Surrogate-model predictions

{"compound": "Cmcm TaB(010) on Pm-3m LuPd(110)", "method": "surrogate r²SCAN+rVV10", "separation work [J m⁻²]": 3.69}
{"compound": "HoTl (110) (Pm-3m)/TiSi2 (010) (Cmcm)", "method": "surrogate r²SCAN+rVV10", "separation work [J m⁻²]": 2.65}
{"compound": "Fm-3m DyH2(111) on R-3m KErS2(10-14)", "method": "surrogate r²SCAN+rVV10", "remark": "this method failed a lab check: work of separation", "separation work [J m⁻²]": 0.95}
{"compound": "P-6m2 TaN(10-10) on P6/mmm LaZn5(10-10)", "method": "surrogate r²SCAN+rVV10", "separation work [J m⁻²]": 2.19}
{"compound": "P-6m2 MoP(10-11) on P42/mnm Ti2N(110)", "method": "surrogate r²SCAN+rVV10", "separation work [J m⁻²]": 4.48}
{"compound": "ZrAl3 (001) (I4/mmm)/FePt (100) (P4/mmm)", "method": "surrogate r²SCAN+rVV10", "separation work [J m⁻²]": 4.32}
{"compound": "Be (0001)/HfGeO4 (112) interface", "method": "surrogate r²SCAN+rVV10", "remark": "this method failed a lab check: a work of adhesion's change between two substrates", "ideal work of separation (W_sep) [J m⁻²]": 1.77}
{"compound": "V3B4 (001) (Immm)/YIr2 (110) (Fd-3m)", "method": "surrogate r²SCAN+rVV10", "separation work [J m⁻²]": 4.84}
{"compound": "PbTiO3 (110) (Pm-3m)/NbRuSb (110) (F-43m)", "method": "surrogate r²SCAN+rVV10", "separation work [J m⁻²]": 2.03}
{"compound": "Ba3As14 (010) (P2_1/c)/RbHoSe2 (10-11) (R-3m)", "method": "surrogate r²SCAN+rVV10", "separation work [J m⁻²]": 0.49}
{"compound": "ScRh3 (100) (Pm-3m)/AlInN2 (110) (Pmc2_1) [wurtzite (10-10)]", "method": "surrogate r²SCAN+rVV10", "remark": "this method failed a lab check: work of separation", "separation work [J m⁻²]": 2.83}
{"compound": "NbIr (101) (P4/mmm)/MgBr2 (0001) (P-3m1)", "method": "surrogate r²SCAN+rVV10", "remark": "this method failed a lab check: work of separation", "separation work [J m⁻²]": 0.4}